Estimates for ideal, clean interfaces

fcc Cu(111) deposited on orthorhombic Y4C5(110) was studied in ML-r²SCAN+rVV10, where its separation work equals 2.3 J/m2.